Machine-learning estimates, not calculations

We ran estimated r²SCAN+rVV10 on In(101) on MgCO3(10−14) (calcite structure) (remark: this method failed a lab check: a work of adhesion's change between two substrates) and found that its work of separation is 0.3 J/m².

When HgIn(01-12) (R-3m) on top of vanadium aluminum carbide (0001) (P63/mmc) is calculated with estimated r²SCAN+rVV10, the work of separation is 3.1 J/m².

When P6422 TaSi2(0001) on P63/mmc Ti2AlC(0001) is calculated with estimated r²SCAN+rVV10, the work of separation is 4.9 J/m².

We ran estimated r²SCAN+rVV10 on Zr2Ni(101) (I4/mcm) on top of ruthenium(10-10) (P63/mmc) and found that its work of separation is 5 J/m².

We ran estimated r²SCAN+rVV10 on cobalt aluminide (110) (Pm-3m) on top of La2TiO5(001) (Pnma) (remark: this method failed a lab check: work of separation) and found that its work of separation is 1.6 J/m².

When Fm-3m Rb2O(110) on R-3m SrNiF6(10-10) is calculated with estimated r²SCAN+rVV10, the work of separation is 1.8 J/m².

We ran estimated r²SCAN+rVV10 on tantalum nitride (10-10) (P-62m) on top of Nb5Ge3(110) (I4/mcm) and found that its work of separation is 4.2 J/m².

When Ba4Sb2O(001) (I4/mmm) on top of hafnium oxide (010) (Pbca) is calculated with estimated r²SCAN+rVV10, the work of separation is 1 J/m².

We ran estimated r²SCAN+rVV10 on P-43m Cu3TaS4(110) on F-43m GaN(110) and found that its work of separation is 1.1 J/m².

When I-42m Cu2CdSiTe4(110) on I-42m Cu2CdGeTe4(110) is calculated with estimated r²SCAN+rVV10, the work of separation is 1.2 J/m².

When nickel monosilicide (001) (Pnma) on top of thorium(100) (Fm-3m) is calculated with estimated r²SCAN+rVV10, the work of separation is 3.2 J/m².

We ran estimated r²SCAN+rVV10 on P42/mnm RuO2(110) on Fm-3m Li3Sb(100) (remark: this method failed a lab check: work of separation) and found that its work of separation is 2.2 J/m².